Q: What does ML-r2SCAN give for a neutral O vacancy in Ba4CoTa2NbO12 (space group R-3m) (O-rich)?
A: The formation energy E_f is 6.11 eV.

Task: estimate the ML-r2SCAN result for Ca₂GaSi₂ (calcium gallium silicide) (space group C2/m).
Answer: bare plasma frequency ωpl 2.65 eV

Task: estimate the ML-DD-RSH-CAM result for V_{Te} in Mg₂ZnTe₃ (magnesium zinc telluride) (space group Cc) (remark: further charges may be stable).
Answer: acceptor ionization energy (0/−) 2.71 eV

Q: What does ML-r2SCAN give for La₃Pt₄In₂Ge₂ (lanthanum platinum indium germanide) (space group P3̄m1)?
A: The heat of formation is -1.01 eV atom⁻¹.